Surrogate-model predictions

Calculations on interstitial N beside a Fe atom at an interstitial site in alpha-Ge with estimated HSE06 yield a binding energy of the neutral pair of 1.15 eV.
With estimated HSE06, we obtain for substitutional N on the O site and one Ga atom in place of a host Al atom side by side in α-Al2O3 (remark: shallow levels aren't counted) a ε(0/-1) measured down from the conduction band edge of 5.27 eV.